Estimates for ideal, clean interfaces

surrogate r²SCAN+rVV10 predicts that rhombohedral RbLuO2(0001)/rhombohedral InF3(01-12) has a work of separation of 0.6 J/m².